Predictions of a model fitted to DFT for possibly hypothetical materials.

CuAlS2 in I-42d, #122, F dopant on a S site | an ML model of the study of a defect (r2SCAN, against HSE06's band edges) (remark: further charges may be stable) | energy of formation of the defect with the Fermi energy at the gap centre, in the growth limit that favours it 2.10 eV
Al2CTe in I-42d, interstitial H | an ML model of the study of a defect (r2SCAN, against HSE06's band edges) (remark: further charges may be stable) | energy of formation of the defect with the Fermi energy at the gap centre, in the growth limit that favours it 0.81 eV
Sr4PtTi2O10 in Cmce, #64, Pt vacancy defect, in the growth regime where the defect forms most readily | ML-r2SCAN with HSE06 band edges (remark: further charges may be stable) | E_form (EF at midgap) 1.91 eV
HgCd3Te4 in P-43m, #215, Li dopant on a Hg site, in the growth regime where the defect forms most readily | ML-r2SCAN with HSE06 band edges (remark: further charges may be stable) | E_form (EF at midgap) 0.25 eV
Mg3Al2N4 in C2/c, interstitial O | an ML model of the study of a defect (r2SCAN, against HSE06's band edges) (remark: further charges may be stable) | energy of formation of the defect with the Fermi energy at the gap centre, in the growth limit that favours it 3.57 eV
BiMgVO5 in P21/c, #14, Mo dopant on a vanadium site, in the growth regime where the defect forms most readily | ML-r2SCAN with HSE06 band edges (remark: further charges may be stable) | E_form (EF at midgap) -0.45 eV
CdInPS in R3m, #160, Mn dopant on an In site, in the growth regime where the defect forms most readily | ML-r2SCAN+rVV10 with HSE06 band edges (remark: further charges may be stable) | E_form (EF at midgap) 1.00 eV
EuTa2WS6 in Amm2, #38, Ta vacancy defect, in the growth regime where the defect forms most readily | ML-r2SCAN+rVV10 with HSE06 band edges (remark: further charges may be stable) | E_form (EF at midgap) 2.53 eV
CuCd2BS4 in I-4, #82, S vacancy defect, in the growth regime where the defect forms most readily | ML-r2SCAN+rVV10 with HSE06 band edges (remark: further charges may be stable) | E_form (EF at midgap) 1.81 eV
InSb in P63mc, #186, Cd dopant on an In site, in the growth regime where the defect forms most readily | ML-r2SCAN+rVV10 with HSE06 band edges (remark: further charges may be stable) | E_form (EF at midgap) 0.21 eV
Ga2Al2As2O9 in Pbam, #55, Mg dopant on an Al site, in the growth regime where the defect forms most readily | ML-r2SCAN with HSE06 band edges (remark: further charges may be stable) | E_form (EF at midgap) 0.42 eV
BaSr2GaO4F in I4/mcm, Ga vacancy, in the growth that favours it most | ML-r2SCAN with HSE06 band edges (remark: further charges may be stable) | E_form (EF at midgap) 1.32 eV
LiGaSe2 in I-42d, #122, Li self-interstitial, in the growth regime where the defect forms most readily | ML-r2SCAN with HSE06 band edges (remark: further charges may be stable) | E_form (EF at midgap) 0.42 eV
Sr8Al10O5(InO3)12 in P-1, Al on In's site, in the growth that favours it most | ML-r2SCAN with HSE06 band edges (remark: further charges may be stable) | E_form (EF at midgap) 0.45 eV
Ba3SiS5 in Pnma, #62, I dopant on a S site | an ML model of the study of a defect (r2SCAN+rVV10, against HSE06's band edges) (remark: further charges may be stable) | energy of formation of the defect with the Fermi energy at the gap centre, in the growth limit that favours it 1.26 eV
HfTiO4 in P-1, #2, Hf self-interstitial, in the growth regime where the defect forms most readily | ML-r2SCAN with HSE06 band edges (remark: further charges may be stable) | E_form (EF at midgap) -0.17 eV
NaLaSe2 in I41/amd, #141, N dopant on a Se site | an ML model of the study of a defect (r2SCAN+rVV10, against HSE06's band edges) (remark: further charges may be stable) | energy of formation of the defect with the Fermi energy at the gap centre, in the growth limit that favours it 1.70 eV
ZnBeS2 in Pna21, #33, Te dopant on a S site, in the growth regime where the defect forms most readily | ML-r2SCAN with HSE06 band edges (remark: further charges may be stable) | E_form (EF at midgap) 0.81 eV
ScGa7N8 in C2/m, #12, N self-interstitial, in the growth regime where the defect forms most readily | ML-r2SCAN with HSE06 band edges (remark: further charges may be stable) | E_form (EF at midgap) 4.62 eV
ZnP2O6 in C2/c, #15, Al dopant on a Zn site, in the growth regime where the defect forms most readily | ML-r2SCAN with HSE06 band edges (remark: further charges may be stable) | E_form (EF at midgap) 0.16 eV
Na3OI in Pm-3m, Na vacancy, in the growth that favours it most | ML-r2SCAN+rVV10 with HSE06 band edges (remark: further charges may be stable) | E_form (EF at midgap) 0.80 eV
ThO2 in Pnma, #62, Mn dopant on a Th site, in the growth regime where the defect forms most readily | ML-r2SCAN with HSE06 band edges (remark: further charges may be stable) | E_form (EF at midgap) 1.23 eV
ScSb in P63mc, Mg on Sc's site | an ML model of the study of a defect (r2SCAN, against HSE06's band edges) (remark: further charges may be stable) | energy of formation of the defect with the Fermi energy at the gap centre, in the growth limit that favours it 0.16 eV
MgZn2SnPN5 in P21, Ho on Sn's site | an ML model of the study of a defect (r2SCAN+rVV10, against HSE06's band edges, with one trapped carrier's self-interaction removed) (remark: further charges may be stable) | energy of formation of the defect with the Fermi energy at the gap centre, in the growth limit that favours it 1.60 eV
AlTaO4 in C2/m, Ti on Ta's site, in the growth that favours it most | ML-r2SCAN with HSE06 band edges (remark: further charges may be stable) | E_form (EF at midgap) 0.38 eV
Cd3Ga2As2Se2S in Imm2, #44, Se vacancy defect, in the growth regime where the defect forms most readily | ML-r2SCAN+rVV10 with HSE06 band edges (remark: further charges may be stable) | E_form (EF at midgap) 1.29 eV
TiGeO4 in F-43m, #216, Tb dopant on a Ti site, in the growth regime where the defect forms most readily | ML-r2SCAN with HSE06 band edges (remark: further charges may be stable) | E_form (EF at midgap) 1.82 eV
SiC in P63mc, Al on Si's site | an ML model of the study of a defect (r2SCAN, against HSE06's band edges, with one trapped carrier's self-interaction removed) (remark: further charges may be stable) | energy of formation of the defect with the Fermi energy at the gap centre, in the growth limit that favours it 0.65 eV
GaAlP2 in P-4m2, #115, Al-on-Ga antisite defect, in the growth regime where the defect forms most readily | ML-r2SCAN+rVV10 with HSE06 band edges (remark: further charges may be stable) | E_form (EF at midgap) -0.01 eV
PtO2 in P-3m1, #164, Cl dopant on an O site | an ML model of the study of a defect (r2SCAN+rVV10, against HSE06's band edges) (remark: further charges may be stable) | energy of formation of the defect with the Fermi energy at the gap centre, in the growth limit that favours it 2.73 eV
LaMgAlS3O in I222, #23, S-on-Mg antisite defect, in the growth regime where the defect forms most readily | ML-r2SCAN+rVV10 with HSE06 band edges (remark: further charges may be stable) | E_form (EF at midgap) 1.94 eV
Cd2Si2AsP3 in C2, Ir on Si's site, in the growth that favours it most | ML-r2SCAN with HSE06 band edges (remark: further charges may be stable) | E_form (EF at midgap) 2.90 eV